Machine-learning estimates, not calculations

The P-Mg pair (P_Zr–Mg_Zr) in m-ZrO2 was studied in surrogate HSE06, where its binding energy (positive if they attract) (Mg_Zr(-2) + P_Zr(-1) → Mg_Zr–P_Zr(-3)) equals 0.12 eV.

The Pt-La pair (Pt_Si–La_Si) in 4H-SiC was studied in ML-estimated HSE06 (remark: shallow levels aren't counted), where its transition level above valence band (+2/+1) equals 0 eV.

The F-Be pair (F_O–Be_Mg) in rock salt MgO was studied in ML-predicted HSE06 (remark: shallow levels aren't counted), where its transition level below conduction band (0/-1) equals 0.12 eV.

The Zn-Ca pair (Zn_Sr–Ca_Sr) in tetragonal SrTiO3 was studied in ML-estimated HSE06 (remark: shallow levels aren't counted), where its transition level above valence band (+1/0) equals 0.41 eV.

The vacancy-N pair (V_Hf–N_O) in monoclinic HfO2 was studied in ML-predicted HSE06 (remark: shallow levels aren't counted), where its transition level above valence band (+1/-2) equals 2.68 eV.

Si migration by the vacancy mechanism in ZnTe (F-43m) (zinc-blende, on Zn's site, paired with a vacancy of Zn, charge 0) was studied in ML-r2SCAN, where its migration barrier equals 1.8 eV.

Within surrogate HSE06, the In-F pair (In_O–F_O) in bixbyite In2O3 (Ia-3) is found to have a binding energy (positive if they attract) (F_O(+1) + In_O(+1) → F_O–In_O(+2)) of 0.07 eV.

Ca migration by the vacancy mechanism in TiO2 (I41/amd) (anatase, on Ti's site, paired with a vacancy of Ti, charge -6) was studied in surrogate HSE06, where its migration barrier equals 2.17 eV.

Within ML-predicted HSE06, the Nb-F pair (Nb_Ga–F_N) in wurtzite GaN (P63mc) (remark: shallow levels aren't counted) is found to have a transition level below conduction band (+4/+3) of 2.06 eV.

Within surrogate HSE06, Ga on W's site next to interstitial Cl in 2H-WS2 (P63/mmc) is found to have a binding energy (positive if they attract) (Ga_W(-2) + Cl_i(+1) → Ga_W–Cl_i(-1)) of 1.65 eV.

Within ML-HSE06, Ni migration by the interstitial mechanism in La2O3 (P-3m1) (hexagonal, charge +1) is found to have a migration barrier of 0.65 eV.

Within estimated HSE06, the Ti-Hf pair (Ti_B–Hf_B) in c-BN is found to have a binding energy (positive if they attract) (between neutral defects) of 1.69 eV.

Within ML-estimated HSE06, the Mn-B pair (Mn_i–B_Si) in zinc blende SiGe (an ordered alloy) is found to have a binding energy (positive if they attract) (between neutral defects) of 1.4 eV.

The Cu-Be pair (Cu_i–Be_Ge) in quartz-type GeO2 was studied in ML-predicted HSE06 (remark: shallow levels aren't counted), where its transition level below conduction band (+1/0) equals 3.83 eV.

Within surrogate HSE06, the Sr-K pair (Sr_Hf–K_Zr) in HfZrO4 (Pc) (an ordered alloy) is found to have a binding energy (positive if they attract) (between neutral defects) of 1.05 eV.

Interstitial Co (Co_i) diffusion in zinc blende ZnS (F-43m) (doubly positive) was studied in surrogate r2SCAN, where its migration barrier equals 0.48 eV.

Within estimated HSE06, a vanadium interstitial neighboring a P-on-O substitution in α-Al2O3 is found to have a binding energy (positive if they attract) (P_O(+1) + vanadium_i(+2) → P_O–vanadium_i(+3)) of 0.88 eV.

Within ML-HSE06, interstitial Co next to interstitial Li in wurtzite ZnO (P63mc) is found to have a binding energy (positive if they attract) (Fermi level at mid-gap) of -0.4 eV.

Within ML-estimated HSE06, the P-Be pair (P_Ge–Be_Ge) in α-Ge is found to have a binding energy (positive if they attract) (between neutral defects) of 1.49 eV.

The Fe-F pair (Fe_Ga–F_P) in zinc blende GaP (F-43m) was studied in ML-predicted HSE06 (remark: shallow levels aren't counted), where its transition level below conduction band (+1/0) equals 0.85 eV.

Mg on Cd's site next to S on Te's site in zinc-blende CdTe (F-43m) was studied in ML-predicted HSE06, where its binding energy (positive if they attract) (Mg_Cd(0) + S_Te(0) → Mg_Cd–S_Te(0)) equals 0.21 eV.

Within ML-HSE06, the Zr-Al pair (Zr_W–Al_W) in 2H-WSe2 (P63/mmc) (remark: shallow levels aren't counted) is found to have a transition level above valence band (-2/-3) of 1.07 eV.

The Ti-Mn pair (Ti_Ga–Mn_In) in InGaZnO4 (P2/m) (an ordered alloy) was studied in estimated HSE06 (remark: shallow levels aren't counted), where its transition level above valence band (+2/+1) equals 0.56 eV.

Within ML-predicted HSE06, the Zr-Na pair (Zr_Cu–Na_Cu) in cuprite (Cu2O) is found to have a binding energy (positive if they attract) (Na_Cu(0) + Zr_Cu(-1) → Na_Cu–Zr_Cu(-1)) of 0.09 eV.